# Surrogate-model predictions (not first-principles results)

## Zr impurity in Ni at T = 750 K
ML-DFT-r2SCAN results
free energy change per solute atom on segregation from the bulk to grain boundaries: -1.12 eV

## Al2CrMo3O12Sn (Cmm2, orthorhombic)
ML-r²SCAN+U results
shear modulus μ: 113 GPa

## lithium yttrium platinum oxide (LiY4PtO8) (Cmmm, orthorhombic)
ML-DFT-r2SCAN results
effective mass of electrons: 7.7 m_e

## amorphous Al56Ge44 oxide
ML-DFT-r2SCAN results
remark: a learned potential made the glass
estimated E_gap (incl. tail states): 3.71 eV

## vanadyl arsenate (P4/n, tetragonal)
ML-r²SCAN+rVV10 results
effective mass of electrons: 3.2 m_e

## In0.1875Ga0.8125As0.0625Sb0.9375/CdS0.625Se0.3125Te0.0625 heterostructure grown on InAs(001)
ML-HSE06 with spin–orbit coupling results
remark: this method failed a lab check
valence band step from CdS0.625Se0.3125Te0.0625 to In0.1875Ga0.8125As0.0625Sb0.9375: 1.53 eV

## Ru in Al at 700 K
ML-DFT-r2SCAN results
free energy change per solute atom on segregation from the bulk to grain boundaries: -0.48 eV

## calcium nickel oxide (Ca3Ni2O6) (R-3c, rhombohedral), (01-12) surface plane
ML-DFT-r2SCAN results
ionisation energy: 3.69 eV